Estimates, from a fitted model

Columns: ML-estimated elastic modulus E [GPa]; ML-estimated shear modulus [GPa]
H<sub>8</sub>Ir<sub>16</sub>S<sub>3</sub>: 188 73
CsTaGeO<sub>5</sub>: 123 47.6
Sn<sub>2</sub>Cu: 81 28.1
Cr0.1Ir0.9O2: 250 95
B<sub>0.27</sub>Ta<sub>0.27</sub>Fe<sub>0.37</sub>Al<sub>0.09</sub>: 360 147
Te3As2O11 [P21/c]: 66 26.2
NbN<sub>0.9506</sub>Hg<sub>0.0294</sub>: 378 149
InTe0.04CuO1.96: 107 40.5
MnSi<sub>0.02</sub>Ge<sub>0.98</sub>: 158 63
H8Mn2ZnN8: 38.5 14.9
Ti0.9In0.1: 130 49.2
Ca<sub>2</sub>Tb<sub>4</sub>DyIO<sub>9</sub>: 132 53
Pr<sub>3</sub>Al<sub>2</sub>Si<sub>7</sub>: 109 43.0
Sb0.98Sr0.02RhO3: 125 49.2
Sc<sub>11</sub>As<sub>9.9</sub>Sb<sub>0.1</sub>: 139 57
Zr<sub>0.4</sub>Hf<sub>0.6</sub>B<sub>2</sub> [P6/mmm]: 537 245
Ni<sub>5</sub>Pt: 219 82
Mn<sub>7</sub>O<sub>3</sub>: 166 65
Zr<sub>0.25</sub>Nb<sub>0.75</sub>N<sub>0.98</sub>: 414 167
Ta<sub>0.7</sub>Fe<sub>0.3</sub>: 251 91
Ti0.2V0.8C: 473 206
Gd2BaAl2O7: 227 94
Ti<sub>0.99</sub>Y<sub>0.01</sub>O<sub>2</sub>: 258 97
Zr<sub>6</sub>AlSiC<sub>4</sub>: 280 118
EuGa<sub>2</sub>Si<sub>2</sub> [P-3m1]: 100 41.9
Ti<sub>6</sub>AlGeC<sub>4</sub>: 311 134
Nb<sub>4</sub>Se<sub>6</sub>C<sub>7</sub>N<sub>3</sub>: 48.0 19.2
Zr1.03Ga1.97Ni2: 150 55
Mg<sub>0.05</sub>CrAu<sub>2.95</sub>: 103 36.6
AlBAu: 167 64
Gd<sub>5</sub>Mg<sub>5</sub>Al<sub>12</sub>Ir<sub>4</sub>Si<sub>6</sub>: 157 66